ML estimates.

Formula & Theory & Density ρ [g/cm³] \\
\hline
glassy Y-Si-Al-Ti-O-N (cation ratio Y:Si:Al:Ti = 34:32:19:15, N/(N+O) = 0.16) & an ML model of a learned potential & 3.83 \\
glassy Ge–As–Se (34 at.% Ge, 36 at.% As and 30 at.% Se) & an ML model of a learned potential & 4.65 \\
glassy Si–As–Te (31 at.% Si, 10 at.% As and 59 at.% Te) & an ML model of a learned potential & 4.32 \\
amorphous Ge23Ga4Si3S62Se8 & an ML model of a learned potential & 2.55 \\
melt-quenched amorphous Ga–Ge–Si (63 at.% Ga, 32 at.% Ge and 5 at.% Si) & an ML model of a learned potential & 4.76 \\
amorphous As44Si5Se33Te18 & an ML model of a learned potential & 4.45 \\
amorphous Al47Y37Si11Ta5 oxide & an ML model of a learned potential & 4.14 \\
amorphous Ge22Ga29Te49 & an ML model of a learned potential & 5.12 \\